Formula	Space group	Method	Remark	Result
triclinic AlGaLa$_{2}$O$_{9}$Y$_{2}$	P-1	ML-HSE06	-	predicted band-gap energy (incl. SOC) 5.80 eV
LaMnBi2S6	Pnma	ML-r2SCAN	-	largest magnetic moment from the spin density integrated over an atomic sphere 3.66 Bohr magnetons
Co$_{44}$Zr$_{46}$Ni$_{10}$ metallic glass	-	ML-r2SCAN	a learned potential made the glass	average CN 12.2
tetragonal Na$_{2}$CN$_{2}$ (disodium cyanamide)	I4/mmm	ML-r2SCAN	-	effective LO phonon energy ħω_LO 51.0 meV
triclinic Ca$_{2}$O$_{7}$Zn$_{2}$	P-1	ML-r2SCAN+U	-	predicted volume deformation potential of the minimum direct band gap -1.53 eV
interface of GaP$_{0.8125}$As$_{0.1875}$ with AlAs on GaAs(001)	-	ML-HSE06+SOC	-	predicted band gap E$_{g}$ of GaAs$_{0.1875}$P$_{0.8125}$ 1.63 eV
AgCd2GaSe4	I-42m	ML-r2SCAN	-	band gap pressure coefficient 48 meV/GPa
Y6Ge2BiSe3	C2/m	ML-r2SCAN+rVV10	-	bandwidth of hyperbolic dispersion 0.000 eV